Estimates, from a fitted model

# ML-estimated lattice constant [angstroms]; ML-estimated linear thermal expansion coefficient [×10⁻⁶ K⁻¹]; ML-estimated average volume per atom [Å³]
cubic Al1 Ba2 O6 Ru1 (Fm-3m) is 7.5, 9.7, 12.70
hexagonal Pt2 Sn1 Y1 (P63/mmc) is 4.40, 11.2, 19.86
trigonal K2 O7 Pb2 Zr2 (P-3) is 4.92, 13.2, 17.21
cubic In1 Mo3 (Pm-3n) is 5.16, 7.1, 16.48
W2H4Se4Br5O6 (R-3) is 9.1, 27.8, 20.0
tetragonal Cu1 Nd1 Rh2 (I4/mmm) is 4.18, 12.0, 16.94
cubic Ni2 O1 Zr4 (Fd-3m) is 12.8, 9.6, 16.12
tetragonal CeO0.72F0.28BiS2 (P4/nmm) is 3.97, 15.7, 21.9
Mn1.4Co2.6N (Pm-3m) is 3.89, 10.5, 10.67
tetragonal Br6 O9 Sb2 (I41/a) is 7.6, 33.2, 20.8
tetragonal Cd10 Co29 Lu3 Si4 (P4/nmm) is 7.4, 12.6, 13.73
PrBiIr (F-43m) is 7.5, 10.5, 23.9
trigonal Ba1 Ge1 O6 W1 (P312) is 5.45, 7.5, 14.57
cubic HfSi0.384C0.576 (Fm-3m) is 3.40, 7.8, 14.74
cubic Pd0.6Rh0.4 (Fm-3m) is 3.86, 10.5, 14.32
Zr5NiSb3 (P63/mcm) is 8.8, 10.3, 20.6